These calculated values have been blurred a little, so none is exact.

When AlAs (110) covered by Ti2Cu3 (remark: this method failed its lab check) is treated with approximate r2SCAN with HSE06 band edges, the hole injection barrier is about 1.25 eV.
The table lists the approximate r2SCAN (VASP, relaxed, k points: 4, spin orbit: False) impurity segregation energy from the bulk for In substituting for Si in plane 5 (site 1, 4 Si neighbors) at the a-Ni0.50Si0.50/Si interface, sample 4 as about -0.12 eV.
When S on O's site next to W on Hf's site in monoclinic HfO2 (P21/c) (remark: S_O–W_Hf(+8) may not be converged; the host may rearrange around S_O–W_Hf(+8); the host may rearrange around S_O(+6); S_O(+6) may not be converged; a level of S_O–W_Hf may be missing) is treated with approximate PBE0, the Eb (energy released on pairing) for (S_O-W_Hf)^{••••••••} from S_O^{••••••} + W_Hf^{••} is -1.89 eV.
What does approximate r²SCAN give for the (+4/+3) transition level above the valence band of the complex formed by a C-site vacancy and F at the C position in 4H-SiC (#186) (remark: at or just beyond a band edge in HSE06)? -0.52 eV.
The metastable (−1/−2) double acceptor level above the valence band that approximate HSE06 assigns to Sc on Ti's site next to a vacancy of Sr in tetragonal SrTiO3 (I4/mcm) (remark: sensitive to the host's soft mode; the perfect host can distort, which the reference lacks) is about 1.3 eV.
